{"formula": "CaCo14Ge4P4", "sg": "No. 164", "xc": "ML-r2SCAN", "E_f [eV atom⁻¹]": -0.28}
{"formula": "Ta6Sn7Ru3Pt5", "sg": "No. 173", "xc": "ML-r2SCAN", "E_f [eV atom⁻¹]": -0.45}
{"formula": "Y5TcSn2", "sg": "No. 72", "xc": "ML-r²SCAN+rVV10", "E_f [eV atom⁻¹]": -0.56}
{"formula": "SnFeF5·2H2O", "sg": "No. 74", "xc": "ML-r²SCAN+U", "E_f [eV atom⁻¹]": -1.87}